# Output of a DFT surrogate for possibly hypothetical materials (not simulated directly)

ML-r²SCAN+U predicts that MnV₂O₆·4H₂O(100) surface (space group C2/c, #15) (from the bulk band edges) has an ionization potential of 5.60 eV.